Machine-learning estimates, not calculations

{"compound": "hexagonal Ti3Al (10-10) grown on TaN (11-20) [P-62m]", "method": "surrogate r²SCAN+rVV10", "interface separation energy [J/m²]": 4.59}